Estimates for ideal, clean interfaces

Q: What does ML-r²SCAN+rVV10 give for R-3m Sb2Te3(0001) on Fm-3m Cs2PbCl6(111)?
A: The work of separation is 0.2 J/m².

Task: estimate the ML-r²SCAN+rVV10 result for tetragonal V3B2(201)/full-Heusler Co2FeAl(100).
Answer: work of separation 4.8 J/m²

Q: What does ML-r²SCAN+rVV10 give for P-3m1 Co2AlSi2(01-11) on F-43m AlAs(110) (remark: this method failed a lab check: work of separation)?
A: The work of separation is 1.8 J/m².

Task: estimate the ML-r²SCAN+rVV10 result for Im-3m Li(110) on Cmcm NbB(111).
Answer: work of separation 2.2 J/m²

Task: estimate the ML-r²SCAN+rVV10 result for P4/mmm CuAu(110) on P6/mmm LaZn5(0001).
Answer: work of separation 2.9 J/m²

Q: What does ML-r²SCAN+rVV10 give for tetragonal TiGa3(001)/cubic MgSe(100) (remark: this method failed a lab check: work of separation)?
A: The work of separation is 1.5 J/m².

Q: What does ML-r²SCAN+rVV10 give for P63/mmc La(0001) on R-3m Bi2Te3(0001) (remark: this method failed a lab check: work of separation)?
A: The work of separation is 1.9 J/m².

Task: estimate the ML-r²SCAN+rVV10 result for body-centered cubic V(100)/TaN(11-20) (P-62m).
Answer: work of separation 5.3 J/m²

Task: estimate the ML-r²SCAN+rVV10 result for tetragonal TaMoN(001)/tetragonal CuGaS2(103) (remark: this method failed a lab check: work of separation).
Answer: work of separation 1.4 J/m²

Task: estimate the ML-r²SCAN+rVV10 result for cubic ScAl3(110)/hexagonal YB2(10-11).
Answer: work of separation 2.3 J/m²

Q: What does ML-r²SCAN+rVV10 give for tetragonal Bi2O2Se(112)/tetragonal SrMoO4(101)?
A: The work of separation is 0.8 J/m².

Q: What does ML-r²SCAN+rVV10 give for tetragonal TaRu(111)/cubic KCl(110) (remark: this method failed a lab check: work of separation)?
A: The work of separation is 0.8 J/m².